Rough figures, taken from calculations and perturbed at random.

[approximate r2SCAN+rVV10] The work of separation for K(110) on Na2O(110) (antifluorite structure) (remark: this method failed a lab check: a work of adhesion's change between two substrates) is about 0.52 J m⁻².
The band offset CBM(Ge) − CBM(Si) for the Ge/Si(111) heterojunction, according to approximate hybrid DFT (HSE06), is 0.35 eV.
The predicted energy of segregation per defect for a Σ11(113) grain boundary in Co with N at interstitial site 1 (2-fold supercell), using approximate r2SCAN (Ansatz, mesh ang: 32), is about -0.65 eV.
Entry for Sn for Si in the film (site 3, with 5 Ti and 2 Si as neighbours) at a contact of amorphous Ti0.50Si0.50 on Si, sample 23: approximate r2SCAN (VASP, relaxed) segregation energy E_seg from the bulk = -0.1 eV.
We consider the Si(110)/YSi interface, with Li segregated at the interface (remark: this method failed its lab check), for which the approximate r2SCAN with HSE06 band edges hole barrier height is about 0.57 eV.
